Surrogate-model predictions for known or invented materials

[ML-r2SCAN+U+rVV10] BeTiCl4 (Cmcm, no. 63): E_form = -1.72 eV/atom
[ML-DFT (r2SCAN)] MgZnCuTe3S (P-1, no. 2): E_form = -0.52 eV/atom
[ML-DFT (r2SCAN)] HfNb3RhW9 (Pm-3m, no. 221): E_form = -0.05 eV/atom
[ML-DFT (r2SCAN)] CeCu6SnPd2 (P3m1, no. 156): E_form = -0.23 eV/atom
[ML-optB86b-vdW] AcCuO2 (R-3m, no. 166): E_form = -2.37 eV/atom
[ML-r2SCAN+U] Ni3O2(SrO3) (R-3c, no. 167): E_form = -1.47 eV/atom
[ML-r2SCAN+U+rVV10] YInMo2O8 (P-3m1): E_form = -2.29 eV/atom
[ML-DFT (r2SCAN)] ZrMo4Si2 (P42/mnm, no. 136): E_form = -0.44 eV/atom